Estimates for ideal, clean interfaces

compound	method	ideal work of separation (W$_{sep}$) [J/m^2]
Pt$_2$Si(100)/PtCoO$_2$(0001) interface	ML-estimated r2SCAN+rVV10	4.73